Read every value below as a machine-learned estimate of what the stated method would give, not as a calculation or measurement. Some random noise has been added.

In ML-predicted HSE06, the E_b (neutral pair from neutral constituents, positive = bound) associated with the Mn_i–Ag_i complex in wurtzite ZnO is 0.3 eV.
Turning to the N-H pair (NF–HF) in CaF$_{2}$ (Fm-3m), the ML-predicted HSE06 pairing energy for neutral pair from neutral constituents (energy released on pairing) amounts to 2.9 eV.
The ML-predicted HSE06 functional places the complex binding energy (isolated defects minus complex) for neutral defects for a complex of vanadium at the In position and an interstitial Pt atom in zinc-blende InP at 1.2 eV.
ML-predicted HSE06 puts the defect-pair binding energy (all species neutral, positive for attraction) for the H adatom and a single O atom replacing S side by side in ML MoS2 at 1.6 eV.
The short answer is that the ML-predicted HSE06 binding energy (positive if they attract) (between neutral defects) for an Y-for-Si substitution neighboring Ru in an interstitial position (Y_Si–Ru_i) in zinc-blende SiC is 1.6 eV.
With exchange and correlation described by ML-predicted HSE06, the E$_{bind}$ (positive means attraction) for neutral defects for the V$_\text{Be}$–Ba$_\text{Be}$ center in wurtzite BeO (P6$_{3}$mc, #186) is 3.0 eV.
What does ML-predicted HSE06 give for the binding energy Eb (neutral pair from neutral constituents, > 0 is attractive) of a N substitutional on Sb next to a Cu interstitial defect in gallium antimonide? 0.59 eV.
